ML estimates for possibly hypothetical materials (not simulated directly)

We ran ML-HSE06 hybrid DFT on Na6Li6MgO7 in P-1 and found that its predicted band gap Eg is 4.6 eV.
We ran ML-r2SCAN meta-GGA on Ca2Ga5CuSi2O11 in P-6m2 and found that its bulk elastic modulus is 124 GPa.
We ran ML-r2SCAN+rVV10 on RbNaGeSe3 in Cmcm and found that its electron band mass is 0.5 m₀.
We ran ML-r2SCAN meta-GGA on Sn4HgF10 in R-3m and found that its valence-band hole effective mass is 4 m₀.
We ran ML-r2SCAN meta-GGA on crystalline Mo3NbC4 in contact with a-ZrO2, interfacial oxygen 7 nm⁻² (remark: a learned potential made the glass) and found that its unrelaxed Wad is 2.8 J/m^2.
We ran ML-r2SCAN+rVV10 with HSE06 band edges on tetragonal YSi2(101)/GaP(111)B (remark: this method failed a lab check) and found that its n-type SBH is 1.4 eV.
When CsMnO4 in P4/n (evaluated at temperature T = 300 K) is calculated with ML-r2SCAN+U, the isotopically pure κph is 0.6 W m⁻¹ K⁻¹.
When the LaxBi1−xLuO3 (x = 0.5)/SrxPb1−xZrO3 (x = 0.5) heterojunction on a (001) Sr0.5Pb0.5ZrO3 substrate is calculated with an ML model of a dielectric-dependent hybrid+SOC (remark: this method failed a lab check), the Ev(La0.5Bi0.5LuO3) - Ev(Sr0.5Pb0.5ZrO3) is 0.0 eV.
We ran ML-r2SCAN meta-GGA on the (100) surface of Cu5Zn4 in C2 and found that its surface energy per unit area is 1.4 J/m^2.
We ran ML-HSE06 hybrid DFT on ruthenium at the yttrium position in Ba3Y4O9 in R-3m (remark: further charges may be stable) and found that its (0/−) thermodynamic transition level above the valence band edge is 3.3 eV.
When P-43m Cu3NbS4(110) on Fm-3m K2Pt(111) is calculated with ML-r2SCAN+rVV10 with HSE06 band edges, the Ev(Cu3NbS4) - Ev(K2Pt) is -0.9 eV.
We ran ML-r2SCAN meta-GGA on Na3CrN3 in Cc and found that its electronic part of the relative permittivity (εel) is 5.2.
When glassy Zn0.57Bi0.43O1.21 is calculated with ML-r2SCAN+rVV10 (remark: a learned potential made the glass), the gravimetric density is 7.3 g/cm3.
When Mn in Ag at 900 K is calculated with ML-r2SCAN meta-GGA, the free energy of grain boundary segregation is 0.0 eV.
We ran ML-r2SCAN meta-GGA on amorphous Sb78Ta11Y11 oxide (remark: a learned potential made the glass) and found that its predicted band gap Eg including band-tail states is 2.7 eV.
When Zn6As9Ir12N8 in Pnma is calculated with ML-r2SCAN meta-GGA, the bulk elastic modulus is 211 GPa.